These calculated values have been blurred a little, so none is exact

formula	symmetry	case	theory	remark	result
BAs	-	C_i^-2, zinc-blende	approximate r2SCAN	-	migration energy (at least along [0 0 1]) 2.06 eV
Cu2O	-	B in interstitial configuration in the +1 charge state, cuprite	approximate r2SCAN	The r2SCAN search in the smaller supercell gave a path whose top lies 0.4 eV above this path's highest saddle in that same cell; At the lowest form or the saddle a carrier is only weakly bound, and spreads over much of the supercell; The lowest form's or the saddle's largest moves, in the smaller cell and then in HSE06, add up to over 0.8 Å, so HSE06's value is less sure	migration barrier (in all three dimensions) 1.31 eV
θ-Al2O3	-	Ca on Al moving with a neighbouring V_Al with charge -4	approximate r2SCAN	r2SCAN's barrier changed by +0.33 eV from the smaller supercell to the larger, so it may not be converged in the cell's size	kinetic barrier to long-range diffusion (along [0 1 0]) 3.21 eV
monoclinic ZrO2	-	N_int(-3)	approximate HSE06	The r2SCAN search in 96 sites also met a path whose top is at only about 1.2 eV	diffusion barrier (within the (1 0 0) plane) 2.21 eV
WS2	-	interstitially diffusing In carrying total charge +1, bulk 2H	approximate r2SCAN	r2SCAN's barrier changed by -0.28 eV from the smaller supercell to the larger, so it may not be converged in the cell's size	migration barrier (within the (0 0 1) plane) 1.07 eV
InGaZnO4	P2/m	helium migration by the interstitial mechanism, ordered crystalline, charge 0	approximate HSE06	-	migration enthalpy (along [0 1 0]) 1.23 eV
W	-	Ti_W–V_W pair, bcc	approximate r2SCAN	-	migration barrier (in all three dimensions) 1.84 eV
bixbyite Y2O3	-	+2 state of interstitial Mg atoms	approximate r2SCAN	-	migration barrier (in all three dimensions) 0.81 eV
rhombohedral LiTaO3	-	vacancy-assisted Cl on O sites (with V_O) carrying total charge +3	approximate HSE06	The guest and the vacancy have formal charges of one sign, so they may repel, and be kept together only by the definition	energy barrier for diffusion (excluding formation) (within the (0 0 1) plane) 1.27 eV
MgO	-	S substituting O and migrating via a O vacancy with charge 0, rock-salt	approximate HSE06	-	long-range migration barrier (in all three dimensions) 4.71 eV
GaAs	F-43m	Ge_int in charge state 0, zinc-blende	approximate r2SCAN	-	migration barrier (in all three dimensions) 0.81 eV
GaSb	F-43m	Si atom at an interstitial site in charge state 0, zinc-blende	approximate HSE06	-	energy barrier for diffusion (excluding formation) (in all three dimensions) 0.86 eV